Hf4C3 (space group Pm-3m) was studied in ML-r2SCAN, where its mean linear thermal expansion at 300 K equals 5.1 ppm/K.
C5H5BrN2 (space group Pc) was studied in ML-r2SCAN, where its mean linear thermal expansion at 300 K equals 24.8 ppm/K.
HfSn2O6 (space group Pm) was studied in ML-r2SCAN, quasi-harmonic to first order, where its mean linear thermal expansion at 300 K by r2SCAN equals 3.6 10⁻⁶/K.
Within ML-r2SCAN, quasi-harmonic to first order, ZrFe2NiBiO8 (space group Pm) is found to have a mean linear thermal expansion at 300 K by r2SCAN of 7.9 10⁻⁶/K.